Machine-learning estimates, not calculations

With surrogate HSE06, we obtain for a Be–Zr defect pair ($\mathrm{Be_{Hf}}$–$\mathrm{Zr_{Hf}}$) in ferroelectric orthorhombic hafnium oxide a binding energy (positive if they attract) (Be_Hf(0) + Zr_Hf(0) → Be_Hf–Zr_Hf(0)) of 0.19 eV.